Machine-learning estimates, not calculations

ML-estimated r2SCAN+rVV10 predicts that P4₂/ncm AuBr (001) with a Fm-3m CaF₂ (110) overlayer has a W_sep of 0.2 J m⁻².
ML-estimated r2SCAN+rVV10 predicts that P4/mmm FeNi(100) on P4/mmm CoPt(001) has a W_sep of 4.78 J m⁻².
ML-estimated r2SCAN+rVV10 gives Fm-3m RbI (110) with a Pm-3m RuAl (110) overlayer (remark: this method failed a lab check: work of separation) a W_sep of 0.55 J m⁻².
ML-estimated r2SCAN+rVV10 gives Fm-3m NiSi2(111) on I4/mmm Bi2O2Te(101) (remark: this method failed a lab check: work of separation) a W_sep of 1.14 J m⁻².
ML-estimated r2SCAN+rVV10 predicts that Fm-3m NaBr (100) with a P4/mmm SrNb₄O₆ (001) overlayer (remark: this method failed a lab check: work of separation) has a W_sep of 1.03 J m⁻².
ML-estimated r2SCAN+rVV10 gives Fddd Ag₂SO₄ (001) with a P-6m2 WC (11-20) overlayer (remark: this method failed a lab check: work of separation) a W_sep of 2.22 J m⁻².
ML-estimated r2SCAN+rVV10 gives Al(111) on TiC(110) (rock salt structure) (remark: this method has passed no lab check, and failed one on pairs that react) a W_sep of 3.76 J m⁻².
ML-estimated r2SCAN+rVV10 gives P4/mmm CuAu (001) with a R-3m Bi (0001) overlayer a W_sep of 1.43 J m⁻².
ML-estimated r2SCAN+rVV10 predicts that P6₃mc ZnS (0001)B with a Pm-3m TiRu (111) overlayer (remark: this method failed a lab check: work of separation) has a W_sep of 2.61 J m⁻².
ML-estimated r2SCAN+rVV10 gives Pca2₁ HfO₂ (210) with a R-3m HgIn (01-12) overlayer (remark: this method failed a lab check: work of separation) a W_sep of 0.93 J m⁻².
ML-estimated r2SCAN+rVV10 predicts that Fm-3m CoO(100) on Pna21 ZnCl2(100) has a W_sep of 0.79 J m⁻².
ML-estimated r2SCAN+rVV10 predicts that Pm-3m HoRh(110) on P3121 GaPO4(10-12) (remark: this method failed a lab check: work of separation) has a W_sep of 2.67 J m⁻².
ML-estimated r2SCAN+rVV10 gives C2/m Ni₃Sn₄ (100) with a Fm-3m Al (100) overlayer a W_sep of 2.84 J m⁻².
ML-estimated r2SCAN+rVV10 predicts that Sn(100) on TaN-ended TaN(11−21) (ε-TaN structure) (remark: this method has passed no lab check, and failed one on pairs that react) has a W_sep of 2 J m⁻².
ML-estimated r2SCAN+rVV10 gives P6₃/mmc MoTe₂ (0001) with a P6₃/mmc Er (10-11) overlayer (remark: this method failed a lab check: work of separation) a W_sep of 1.75 J m⁻².
ML-estimated r2SCAN+rVV10 gives Fd-3m LuRh₂ (110) with a Fm-3m Au (110) overlayer a W_sep of 3.61 J m⁻².
ML-estimated r2SCAN+rVV10 predicts that Im-3m W (110) with a F-43m NiMnSb (111) overlayer has a W_sep of 3.97 J m⁻².
ML-estimated r2SCAN+rVV10 predicts that P6/mmm MgB₂ (0001) with an Im-3m Ra (100) overlayer has a W_sep of 2.29 J m⁻².
ML-estimated r2SCAN+rVV10 predicts that Pnma SrH₂ (100) with a P6₃/mmc Ti₂AlN (0001) overlayer (remark: this method failed a lab check: work of separation) has a W_sep of 2.17 J m⁻².
ML-estimated r2SCAN+rVV10 gives I4/mmm BaO2(001) on R-3m CuGaO2(01-12) a W_sep of 0.55 J m⁻².
ML-estimated r2SCAN+rVV10 gives P6/mmm CoSn (0001) with a P-6m2 ZrTe (10-10) overlayer a W_sep of 1.22 J m⁻².
ML-estimated r2SCAN+rVV10 gives R-3m Ba₃V₂O₈ (0001) with a P6₃mc MoN (11-20) overlayer (remark: this method failed a lab check: work of separation) a W_sep of 1.23 J m⁻².
ML-estimated r2SCAN+rVV10 predicts that P6/mmm YB₂ (10-11) with an I4/mmm MoSi₂ (001) overlayer has a W_sep of 2.73 J m⁻².
ML-estimated r2SCAN+rVV10 gives Ima2 Ba₂In₂O₅ (100) with a P6₃/mmc Tc (10-10) overlayer (remark: this method failed a lab check: work of separation) a W_sep of 2.59 J m⁻².
ML-estimated r2SCAN+rVV10 gives Sr(001) on NbC(110) (rock salt structure) (remark: this method has passed no lab check, and failed one on pairs that react) a W_sep of 2.42 J m⁻².
ML-estimated r2SCAN+rVV10 predicts that Fm-3m AcH₂ (111) with a P6₃/mmc Be (10-10) overlayer has a W_sep of 1.63 J m⁻².
ML-estimated r2SCAN+rVV10 gives R-3m Ba₃As₂O₈ (01-12) with a Fm-3m TaC (100) overlayer (remark: this method failed a lab check: work of separation) a W_sep of 0.9 J m⁻².
ML-estimated r2SCAN+rVV10 predicts that I4/mcm SrS₂ (112) with a Fm-3m Ac (111) overlayer (remark: this method failed a lab check: work of separation) has a W_sep of 2.4 J m⁻².
ML-estimated r2SCAN+rVV10 gives Pm-3m TbZn (110) with a P4₂/mnm MoO₂ (100) overlayer a W_sep of 3.21 J m⁻².
ML-estimated r2SCAN+rVV10 predicts that Imm2 Cu₂GeTe₃ (101) with a P6₃/mmc Sr (10-10) overlayer has a W_sep of 1.53 J m⁻².
ML-estimated r2SCAN+rVV10 gives P6₃mc CuI (10-10) with a P6/mmm YCu₅ (10-10) overlayer (remark: this method failed a lab check: work of separation) a W_sep of 1.33 J m⁻².
ML-estimated r2SCAN+rVV10 predicts that I-42m V3S(110) on Pm-3m Ti3InN(100) has a W_sep of 3.33 J m⁻².